Machine-learning estimates for known or invented materials.

formula, space group, method, remark, "relative change in magnetic moment per unit volumetric strain, (dM/M)/(dV/V)"
Sr2Y2CuPtO8, Pnma, ML-DFT (r2SCAN), -, 0.11
HfCoPtSn, "F4̄3m, No. 216", ML-DFT (r2SCAN), -, 0.63
Sr2MoO4, Pbca, ML-r2SCAN+U, -, 0.35
TlV₄In₃Pb₄Cl₂₄, "C2, No. 5", ML-r2SCAN+U+rVV10, -, 0.01
Ba3LiRu2O9, P63/mmc, ML-DFT (r2SCAN), -, 0.18
Sc₃MnPd₂, "Pmmm, No. 47", ML-DFT (r2SCAN), -, 0.72
Cr₂Ni₃Ge₂, "P6₃/mcm, No. 193", ML-DFT (r2SCAN), -, 0.83
Mn₇Ti, "I4/mmm, No. 139", ML-DFT (r2SCAN), -, 0.86
NbCoB₂, "P2₁/m, No. 11", ML-DFT (r2SCAN), -, 6.40
Ti₂Al₂IrPtZn₂, "P4̄m2, No. 115", ML-DFT (r2SCAN), -, 2.62
TiCr₅Pt₂, "P4̄m2, No. 115", ML-DFT (r2SCAN), -, 2.04
Pb7Ru2S2, Imm2, ML-DFT (r2SCAN), -, 3.36
Ta₅Nb₄V, "P4/mmm, No. 123", ML-DFT (r2SCAN), -, 3.98
CeMgIn, "Pnma, No. 62", ML-DFT (r2SCAN), -, 0.26
CoGe5, P-62m, ML-DFT (r2SCAN), -, 4.61
RhNiGa, "Pnma, No. 62", ML-DFT (r2SCAN), -, 2.20
Ca2VO4, I41/amd, ML-r2SCAN+U, -, 0.17
SrHg2Co4Al2, C2/m, ML-DFT (r2SCAN), -, 0.56
CoCu₃As₄O₁₂, "R3̄m, No. 166", ML-r2SCAN+U, -, 0.16
Ta4VAl, P4/mmm, ML-DFT (r2SCAN), -, 4.62
FeOs5Zn4, P4/mmm, ML-DFT (r2SCAN), -, 1.14
Nb₄CrRu₃, "P4/mmm, No. 123", ML-DFT (r2SCAN), -, 7.55
Ta₁₈Ru₇, "I4/mmm, No. 139", ML-DFT (r2SCAN), -, 5.88
Eu₃ScMn₂O₉, "P3̄m1, No. 164", ML-DFT (r2SCAN), -, 0.15
CeFe₂Sn, "Cmcm, No. 63", ML-DFT (r2SCAN), -, 0.76
Cr₂GaNiPd, "Cmmm, No. 65", ML-DFT (r2SCAN), -, 0.84
CaNiAs₂, "Cmcm, No. 63", ML-DFT (r2SCAN), -, 3.14
Tm₄OsTe, "Pnma, No. 62", ML-DFT (r2SCAN), 4f moments left out, 2.34
GdIr₅, "P6/mmm, No. 191", ML-DFT (r2SCAN), -, 0.57
GdVO3, Pnma, ML-r2SCAN+U, -, 0.10
PtFe2(SiO4)3, C2/c, ML-r2SCAN+U, -, 0.22
TiGa₂Ni₈W, "Fm3̄m, No. 225", ML-DFT (r2SCAN), -, 4.97